Estimated by a model fitted to DFT

compound & theory & remark & work per unit area to separate the interface into two free surfaces [J/m2] \\
\hline
fcc Co (100) grown on Ta2O5 (110) & ML-predicted r2SCAN+rVV10 & this method failed a lab check: work of separation & 1.15 \\
Fm-3m NiSi2(111) on P3121 GeO2(10-10) & ML-predicted r2SCAN+rVV10 & this method failed a lab check: work of separation & 2.34 \\
Ti2AlN (10-10) grown on GaSb (110) & ML-predicted r2SCAN+rVV10 & this method failed a lab check: work of separation & 1.05 \\
V (111) grown on NdBO3 (011) & ML-predicted r2SCAN+rVV10 & this method failed a lab check: work of separation & 1.86 \\
Mo5Si3 (101) grown on SrO (100) & ML-predicted r2SCAN+rVV10 & this method failed a lab check: work of separation & 1.31 \\
V2AlC (0001) grown on TiTe2 (0001) & ML-predicted r2SCAN+rVV10 & - & 2.11 \\
B13C2 (0001) grown on Ge2ON2 (100) & ML-predicted r2SCAN+rVV10 & this method failed a lab check: work of separation & 3.6 \\
ThNi2 (10-10) grown on Sr2Nb2O7 (010) & ML-predicted r2SCAN+rVV10 & this method failed a lab check: work of separation & 1.94 \\